- Gd1 O1 S2 Y1 (space group #129): ML-r2SCAN shifted to the HSE06 gap with spin–orbit coupling refractive index n$_c$ at 589 nm 2.6
- Ge1 O12 Si2 Th3 (space group #46): ML-r2SCAN shifted to the HSE06 gap refractive index n$_c$ at 589 nm 1.9
- F6 Nb1 Sc1 (space group #148): ML-r2SCAN+U shifted to the HSE06 gap refractive index n$_c$ at 589 nm 1.6
- As1 Na1 Nb4 O13 (space group #63): ML-r2SCAN shifted to the HSE06 gap refractive index n$_c$ at 589 nm 2.1
- Ba1 Li6 S4 (space group #137): ML-r2SCAN shifted to the HSE06 gap refractive index n$_c$ at 589 nm 2.1
- O8 Pb1 Te2 Tl2 (space group #166): ML-r2SCAN+rVV10 shifted to the HSE06 gap refractive index n$_c$ at 589 nm 2.1
- As2 K2 Mg1 O10 W1 (space group #92): ML-r2SCAN shifted to the HSE06 gap refractive index n$_c$ at 589 nm 1.8
- Ca2 O1 Te1 (space group #129): ML-r2SCAN+rVV10 shifted to the HSE06 gap refractive index n$_c$ at 589 nm 2.3
- Cd1 Cs6 S4 (space group #186): ML-r2SCAN+rVV10 shifted to the HSE06 gap refractive index n$_c$ at 589 nm 2.1
- Cs3 F5 Tb1 Te1 (space group #9): ML-r2SCAN shifted to the HSE06 gap refractive index n$_c$ at 589 nm 1.7
- Ca1 S4 Tb2 (space group #62): ML-r2SCAN+rVV10 shifted to the HSE06 gap refractive index n$_c$ at 589 nm 2.5
- Cl1 O3 Sc1 Se1 (space group #62): ML-r2SCAN+rVV10 shifted to the HSE06 gap refractive index n$_c$ at 589 nm 1.9
- B6 Br1 Cs3 H12 Te4 (space group #186): ML-r2SCAN shifted to the HSE06 gap refractive index n$_c$ at 589 nm 1.9
- BaTmCo4O7 (space group P1): ML-r2SCAN+U shifted to the HSE06 gap refractive index n$_c$ at 589 nm 2.3
- Al1 Cs1 F4 (space group #88): ML-r2SCAN shifted to the HSE06 gap refractive index n$_c$ at 589 nm 1.4
- Pr2SnS5 (space group Pbam): ML-r2SCAN shifted to the HSE06 gap refractive index n$_c$ at 589 nm 3.1